Machine-learning estimates, not calculations

Within ML-predicted HSE06, the Li interstitial paired with the vanadium interstitial in zinc-blende indium phosphide (remark: shallow levels aren't counted) is found to have a trap level E_t − E_v (+3/+2) of 0.35 eV.
Within ML-HSE06, Sn replacing Ga paired with Ta replacing Ga (Sn_Ga–Ta_Ga) in IGZO [P2/m] (an ordered alloy) (remark: shallow levels aren't counted) is found to have a trap level E_t − E_v (+3/+2) of 2.92 eV.
A substitutional Bi atom paired with the vanadium interstitial in diamond cubic silicon was studied in ML-predicted HSE06, where its E_bind (positive = bound) for Bi_Si (q = 0) + vanadiumᵢ (q = 0) -> (Bi_Si-vanadiumᵢ) (q = 0) equals 0.55 eV.
Within ML-estimated r2SCAN, migration of the Cr interstitial in corundum alumina [R3̄c] (net charge 0) is found to have a migration barrier of 2.95 eV.
Within ML-estimated r2SCAN, Sn migration by the interstitial mechanism in SiC [P63mc] (4H, charge +4) is found to have a migration barrier of 3.55 eV.
Hf replacing Ti paired with Mg replacing Ti (Hf_Ti–Mg_Ti) in rutile titanium dioxide was studied in ML-predicted HSE06, where its E_bind (positive = bound) for neutral pair from neutral constituents equals 0.05 eV.
N replacing Se paired with Re replacing W (N_Se–Re_W) in 2H-tungsten diselenide [P6₃/mmc] was studied in ML-estimated HSE06, where its E_bind (positive = bound) for N_Se (q = -1) + Re_W (q = +1) -> (N_Se-Re_W) (q = 0) equals 0.42 eV.
Within ML-predicted HSE06, a vacancy on the O sublattice paired with the F interstitial (V_O–Fᵢ) in α-quartz silica is found to have an E_bind (positive = bound) for E_F at the VBM of 1.86 eV.